{"compound": "Zr2S", "space_group": "Pnnm", "method": "ML-PBEsol", "room-temperature resistivity [μΩ-cm]": 108}
{"compound": "rhombohedral GaInBa3N2", "space_group": "No. 148", "method": "ML-r²SCAN", "room-temperature resistivity [μΩ-cm]": 134}
{"compound": "LaNiSb2", "space_group": "P4/nmm", "method": "ML-PBEsol with spin–orbit coupling", "room-temperature resistivity [μΩ-cm]": 75}
{"compound": "tetragonal Mn2Cu2Sm", "space_group": "No. 139", "method": "ML-r²SCAN", "room-temperature resistivity [μΩ-cm]": 46.3}
{"compound": "orthorhombic Cu2GeSe2S", "space_group": "No. 44", "method": "ML-PBEsol with spin–orbit coupling", "room-temperature resistivity [μΩ-cm]": 62}
{"compound": "hexagonal Ga2Ba3As3", "space_group": "No. 194", "method": "ML-r²SCAN", "room-temperature resistivity [μΩ-cm]": 156}
{"compound": "trigonal Ni26Co3Zn3", "space_group": "No. 156", "method": "ML-r²SCAN", "room-temperature resistivity [μΩ-cm]": 5.3}
{"compound": "hexagonal RhGe", "space_group": "No. 194", "method": "ML-PBEsol with spin–orbit coupling", "room-temperature resistivity [μΩ-cm]": 17.1}
{"compound": "LaMn2AlGe3", "space_group": "P3m1", "method": "ML-PBEsol", "room-temperature resistivity [μΩ-cm]": 100}
{"compound": "LaIrAs", "space_group": "P63/mmc", "method": "ML-PBEsol with spin–orbit coupling", "room-temperature resistivity [μΩ-cm]": 86}
{"compound": "tetragonal AlLaSi", "space_group": "No. 109", "method": "ML-r²SCAN", "room-temperature resistivity [μΩ-cm]": 45.0}
{"compound": "Ta5HgB8", "space_group": "P-6m2", "method": "ML-PBEsol", "room-temperature resistivity [μΩ-cm]": 17.6}
{"compound": "rhombohedral Ni7Ti2ZrP4", "space_group": "No. 146", "method": "ML-r²SCAN", "room-temperature resistivity [μΩ-cm]": 96}
{"compound": "Ba2Cd3Po3Pd", "space_group": "Pmma", "method": "ML-r²SCAN", "room-temperature resistivity [μΩ-cm]": 85}
{"compound": "hexagonal Be12Co3NbLa2", "space_group": "No. 191", "method": "ML-r²SCAN", "room-temperature resistivity [μΩ-cm]": 31.1}
{"compound": "orthorhombic Sn3ScO4", "space_group": "No. 65", "method": "ML-PBEsol", "room-temperature resistivity [μΩ-cm]": 23.7}
{"compound": "trigonal Co3Si4", "space_group": "No. 147", "method": "ML-r²SCAN", "room-temperature resistivity [μΩ-cm]": 22.7}
{"compound": "LiMg2AlSnIr2", "space_group": "Pm", "method": "ML-r²SCAN", "room-temperature resistivity [μΩ-cm]": 17.2}
{"compound": "orthorhombic Sn2Y", "space_group": "No. 63", "method": "ML-r²SCAN", "room-temperature resistivity [μΩ-cm]": 20.3}
{"compound": "rhombohedral TiSb2H", "space_group": "No. 160", "method": "ML-r²SCAN", "room-temperature resistivity [μΩ-cm]": 22.6}
{"compound": "orthorhombic Bi3Eu2", "space_group": "No. 71", "method": "ML-PBEsol with spin–orbit coupling", "room-temperature resistivity [μΩ-cm]": 64}
{"compound": "Mo3CoB3", "space_group": "Cmcm", "method": "ML-r²SCAN", "room-temperature resistivity [μΩ-cm]": 28.0}
{"compound": "monoclinic CuCo2Cr3Te12", "space_group": "No. 8", "method": "ML-r²SCAN", "room-temperature resistivity [μΩ-cm]": 108}
{"compound": "rhombohedral Sc2Mg14YSi2", "space_group": "No. 146", "method": "ML-PBEsol with spin–orbit coupling", "room-temperature resistivity [μΩ-cm]": 33.6}
{"compound": "orthorhombic Hf9C4N5", "space_group": "No. 65", "method": "ML-r²SCAN", "room-temperature resistivity [μΩ-cm]": 16.1}
{"compound": "ZnZr2N3", "space_group": "I4/mmm", "method": "ML-r²SCAN", "room-temperature resistivity [μΩ-cm]": 40.4}
{"compound": "tetragonal AuPt2Pd2Fe2", "space_group": "No. 119", "method": "ML-r²SCAN", "room-temperature resistivity [μΩ-cm]": 7.4}
{"compound": "GdFe2", "space_group": "Fd-3m", "method": "ML-PBEsol", "room-temperature resistivity [μΩ-cm]": 30.9}
{"compound": "orthorhombic AlCo2Mg2", "space_group": "No. 71", "method": "ML-r²SCAN", "room-temperature resistivity [μΩ-cm]": 14.8}
{"compound": "tetragonal TiB2C2", "space_group": "No. 127", "method": "ML-PBEsol", "room-temperature resistivity [μΩ-cm]": 19.5}
{"compound": "hexagonal OsScGe", "space_group": "No. 189", "method": "ML-r²SCAN", "room-temperature resistivity [μΩ-cm]": 82}
{"compound": "Zr2Cr3Mn", "space_group": "C2/m", "method": "ML-r²SCAN", "room-temperature resistivity [μΩ-cm]": 57}